| Formula | Space group | Theory | Real part of the dielectric constant at a wavelength of 633 nm |
|---|---|---|---|
| BiPt$_{2}$La$_{8}$ | #12 | ML-r2SCAN meta-GGA | -8.4 |
| Mg2Au4ZnAl | R-3m | ML-r2SCAN meta-GGA | -22.7 |
| Se$_{2}$NbFe$_{3}$ | #51 | ML-r2SCAN meta-GGA | 6.3 |
| Mn$_{2}$LaP$_{2}$ | #139 | ML-r2SCAN meta-GGA | 5.9 |
| Sr2Be4ZnAl3 | P-4m2 | ML-r2SCAN meta-GGA | -4.7 |
| Rh$_{2}$Ca$_{2}$C$_{3}$ | #12 | ML-r2SCAN meta-GGA | 4.3 |
| Cu$_{10}$LaCa | #47 | ML-r2SCAN meta-GGA | -8.5 |
| Zn$_{6}$Au$_{3}$Y$_{2}$ | #189 | ML-r2SCAN meta-GGA | -15.2 |
| Os$_{2}$AuIr$_{5}$Sc$_{2}$ | #127 | ML-r2SCAN meta-GGA | -1.0 |
| Ga$_{3}$Zn$_{4}$PdLa$_{2}$ | #115 | ML-r2SCAN meta-GGA | -3.6 |
| AlNi$_{9}$Sb$_{2}$ | #123 | ML-r2SCAN meta-GGA | -12.7 |
| Sr2MnAs3 | Fmmm | ML-r2SCAN meta-GGA | 8.4 |
| ZrRuBi | Pmmm | ML-r2SCAN meta-GGA | 11.8 |
| La$_{2}$Li$_{2}$Ge$_{3}$ | #63 | ML-r2SCAN meta-GGA | 10.1 |
| Sr$_{3}$F$_{3}$Au | #63 | ML-r2SCAN meta-GGA | 0.3 |
| HfPt$_{4}$Y$_{2}$P$_{3}$ | #115 | ML-r2SCAN meta-GGA | 8.0 |